Estimates for ideal, clean interfaces

formula & functional & remark & ideal work of separation [J m-2] \\
\hline
cubic LaPd3(110) on a cubic Cu3NbSe4(110) substrate & estimated r2SCAN+rVV10 & this method failed a lab check: work of separation & 1.86 \\
cubic Au(111) on a cubic BaSnO3(100) substrate & estimated r2SCAN+rVV10 & this method failed a lab check: work of separation & 1 \\
cubic Cu15Si4(110) on a hexagonal Os(10-11) substrate & estimated r2SCAN+rVV10 & - & 4.89 \\
P63/mcm Hf5Ge3(0001) on Fm-3m Ac(111) & estimated r2SCAN+rVV10 & - & 2.21 \\
hexagonal BaAg5(11-21) on a hexagonal ZnO(11-20) substrate & estimated r2SCAN+rVV10 & this method failed a lab check: work of separation & 1.27 \\
cubic HfMo2(100) on an orthorhombic CoGe2(111) substrate & estimated r2SCAN+rVV10 & - & 4.22 \\
orthorhombic Ti2Se(100) on a cubic Mo(110) substrate & estimated r2SCAN+rVV10 & - & 3.88 \\
cubic UO3(100) on a tetragonal BaSrTi2O6(110) [perovskite (100)] substrate & estimated r2SCAN+rVV10 & - & 1.16 \\
Fm-3m Rh2P(111) on Fd-3m MgCu2(100) & estimated r2SCAN+rVV10 & - & 2.69 \\
hexagonal ZrNi3(0001) on a tetragonal SnO(001) substrate & estimated r2SCAN+rVV10 & this method failed a lab check: work of separation & 1.72 \\
cubic YPt3(100) on a cubic Ag(100) substrate & estimated r2SCAN+rVV10 & - & 3.48 \\
hexagonal HfB2(11-20) on a cubic NiSi2(111) substrate & estimated r2SCAN+rVV10 & - & 2.95 \\
orthorhombic SrHfO3(010) on an orthorhombic SiSe2(010) substrate & estimated r2SCAN+rVV10 & - & 0.4 \\
P21/c MoO2(100) on Fm-3m Ag(100) & estimated r2SCAN+rVV10 & - & 1.05 \\
Pbam Y4C5(100) on Pmmn CuTe(001) & estimated r2SCAN+rVV10 & - & 1.18 \\
P4/nmm InBi(102) on Pnma SrIn2O4(100) & estimated r2SCAN+rVV10 & this method failed a lab check: work of separation & 0.98 \\